# Estimates from a network trained on simulations for known or invented materials

SrTiO<sub>3</sub>/LaAl<sub>x</sub>Sc<sub>1−x</sub>O<sub>3</sub> (x = 0.5) heterostructure, strained to KTa<sub>0.5</sub>Nb<sub>0.5</sub>O<sub>3</sub> (001) by an ML model of a dielectric-dependent hybrid + spin-orbit coupling (remark: this method failed a lab check) → hole barrier from the first layer into the second 0.35 eV
BaY<sub>2</sub>Te<sub>4</sub> (space group Cm) by ML-HSE → estimated band gap 1.36 eV
RbLa4Ge5 (space group Cmcm), (010) surface by ML-GGA-PBEsol → work function 1.65 eV
Al<sub>2</sub>O<sub>3</sub> with a MoMg overlayer by ML-r²SCAN (remark: a learned potential made the glass) → unrelaxed work of separation 1.66 J/m²
Fe7Si4O16 (space group P21/c), (010) surface by ML-r²SCAN → work function 5.07 eV
a-AlTeO<sub>x</sub> (Al:Te = 78:22) by ML-r²SCAN+rVV10 (remark: a learned potential made the glass) → density 3.94 g/cm³
Ca<sub>2</sub>Al (space group I4/mmm) by ML-r²SCAN (remark: without LO-TO splitting) → top optical phonon 251 cm⁻¹
LaGdCuTiO6 (space group P1), (100) surface by ML-r²SCAN → surface energy 1.12 J/m²
In0.0625Ga0.9375As0.9375P0.0625/GaAs on GaAs0.875P0.125(001) by ML-HSE06 + spin-orbit coupling (remark: this method failed a lab check) → hole barrier from the first layer into the second 0.01 eV
Ba<sub>3</sub>Pt<sub>2</sub>P<sub>3</sub>(010) surface (space group Cmcm) by ML-r²SCAN → adsorption energy of H by r2SCAN -0.29 eV
V<sub>6</sub>Ga<sub>3</sub>Ir<sub>2</sub>Ru (space group Cm) by ML-r²SCAN → plasma frequency 2.26 eV
KMoSbO<sub>6</sub> (space group Imma) by ML-r²SCAN → shear modulus 81 GPa